Machine-learning estimates, not calculations

[surrogate HSE06] zircon-type ZrSiO4, single Y atom replacing Zr directly beside Al on the Si sublattice: neutral complex dissociation energy = 0.37 eV
[estimated HSE06] sphalerite ZnSe, Na replacing a Zn atom beside N substituting for Se: complex binding energy for total charge -1 = 0.2 eV
[surrogate HSE06] hafnon (HfSiO4), nearest-neighbor pair of a H interstitial and Cd in place of one Si atom: binding energy evaluated at mid-gap = 1.5 eV
[ML-estimated HSE06] rock-salt MgO, Be_Mg-F_O pair: energy gain upon Be_Mg(0) + F_O(+1) → Be_Mg–F_O(+1) = 0.49 eV